Approximate values from a learned model for real and hypothetical materials.

Ti-Mn-Sn compound Ti$_{15}$MnSn$_{16}$ (#8) | ML-DFT (r2SCAN) | modulus of elasticity: 125 GPa
calcium indium phosphide (Ca$_{3}$In$_{2}$P$_{4}$) (#58) | ML-r²SCAN+rVV10 and r²SCAN | mean LO phonon frequency ω$_{LO}$: 34 meV
Sr-Au-Cu compound Sr$_{2}$Au$_{4}$Cu$_{5}$ (#69) | ML-DFT (r2SCAN) | absorptance averaged over the solar spectrum in the opaque limit: 35 %
BaLa12In4Cu4 (Cmm2) | ML-DFT (r2SCAN) | ε″ (interband, 0.75 eV): 53